| formula | functional | remark | electron injection barrier [eV] |
|---|---|---|---|
| AlSmO$_{3}$/Si insulator-semiconductor interface | ML-r2SCAN with hybrid band edges | a learned potential made the glass; this method failed a lab check; 4f levels left out | 1.79 |